A fitted model's guesses for real and hypothetical materials (not calculations):

When Ba2InPd3 in Pmm2 is calculated with ML-r²SCAN, the free-carrier plasma frequency is 3.4 eV.